Estimated by a model fitted to DFT

Calculations on tetragonal Gd2BiO2(101) with a cubic Au(100) overlayer with ML-r2SCAN+rVV10 yield a separation work of 1.37 J/m². Calculations on hexagonal Os(10-10) with an orthorhombic ZrPtGe(100) overlayer with ML-r2SCAN+rVV10 yield a separation work of 4.76 J/m².